Properties predicted by machine learning for known or invented materials:

rhombohedral Cd2 Ru1 Zn3 (R-3m), (11-20) face by ML-DFT (r2SCAN) => surface energy 1.20 J/m2
orthorhombic Cu1 K1 S4 Tb2 (Cmcm), (001) face by ML-r²SCAN+rVV10 => surface energy 0.69 J/m2
NbRuB2 (P4/mmm), (111) surface by ML-DFT (r2SCAN) => surface energy 2.02 J/m2
orthorhombic Ca1 Cu4 La1 (Immm), (103) face by ML-DFT (r2SCAN) => surface energy 0.93 J/m2
orthorhombic Ge4 Mo3 Zr2 (Pnma), (100) face by ML-DFT (r2SCAN) => surface energy 1.76 J/m2
orthorhombic Fe1 Ir3 Ru4 (Pmn2_1), (120) face by ML-DFT (r2SCAN) => surface energy 2.86 J/m2
AgCuZnGeS4 (P21/c), (010) surface by ML-DFT (r2SCAN) => surface energy 0.32 J/m2
tetragonal Ir1 La1 Ru1 Sn2 (P4/nmm), (001) face by ML-DFT (r2SCAN) => surface energy 1.22 J/m2
Bi2Te3 (Fddd), (103) surface by ML-DFT (r2SCAN) => surface energy 0.22 J/m2
monoclinic Mg1 Na2 Se4 Si1 (C2), (111) face by ML-r²SCAN+rVV10 => surface energy 0.43 J/m2
Cs12Ag5AsCuP5S20Se4 (F222), (001) surface by ML-r²SCAN+rVV10 => surface energy 0.24 J/m2
rhombohedral C1 Hf1 N1 Ta1 (R3m), (32-51) face by ML-DFT (PBEsol) => surface energy 2.29 J/m2
trigonal Hf4 La3 N4 (P-3m1), (10-12) face by ML-DFT (r2SCAN) => surface energy 1.29 J/m2
TaPt6Zn (P4/mmm), (104) surface by ML-DFT (r2SCAN) => surface energy 1.94 J/m2
rhombohedral Cu1 Ga1 (R-3m), (01-15) face by ML-DFT (r2SCAN) => surface energy 0.96 J/m2
orthorhombic Fe2 In1 Y6 (Immm), (001) face by ML-r²SCAN+rVV10 => surface energy 1.21 J/m2